# Predictions of a model fitted to DFT for known or invented materials

With ML-r²SCAN on a learned potential's paths, we obtain for interstitial Cd diffusion in cubic Cd₃GeO [Pm3̄m] (ion charge: 2, path: the easiest) a migration barrier of 0.1 eV.

With ML-HSE06 on a learned potential's paths, we obtain for interstitial Ag diffusion in cubic Ag₃AsS₄ (silver thioarsenate) [P4̄3n] (ion charge: 1, path: the easiest) a migration barrier of 0.1 eV.

With ML-r²SCAN on a learned potential's paths, we obtain for P migration by the vacancy mechanism in RuP4 [P-1] (path: the easiest) a migration barrier of 1.3 eV.

With ML-r²SCAN on a learned potential's paths, we obtain for v_O migration in orthorhombic HgV₂O₆ (mercury(II) metavanadate) [Pnma] (ion charge: -2, path: the easiest) a migration barrier of 0.5 eV.